Machine-learning estimates, not calculations

## SiC (space group P6$_3$mc), silicon-vacancy-assisted migration of silicon-site ruthenium, 4H, q=0
ML-estimated HSE06 results
migration barrier: 5.06 eV

## HfZrO$_4$ (hafnium zirconium oxide) (space group Pc), carbon-silicon pair ($\mathrm{C_{Hf}}$–$\mathrm{Si_{Hf}}$), compositionally ordered alloy
ML-predicted HSE06 results
remark: shallow levels aren't counted
(2-/4-) level relative to the valence band maximum: 4.98 eV